Output of a DFT surrogate for materials that may not exist (not simulated directly):

When ScPdSb(100) on ZnTe(100), lattice match 2 is calculated with ML-r²SCAN+rVV10 with HSE06 band edges, the VBO (ScPdSb relative to ZnTe) is 1.20 eV.
When SiGe(110) on HfS3(001) is calculated with ML-r²SCAN+rVV10 with HSE06 band edges, the VBO (SiGe relative to HfS3) is 1.25 eV.
We ran ML-r²SCAN+rVV10 with HSE06 band edges on SiO2(110) (I-42d) on hexagonal ZnS(0001)B, lattice match 2 and found that its VBO (SiO2 relative to ZnS) is -2.35 eV.
When Ge(110) on Cu3TaTe4(110) is calculated with ML-r²SCAN+rVV10 with HSE06 band edges, the VBO (Ge relative to Cu3TaTe4) is 0.67 eV.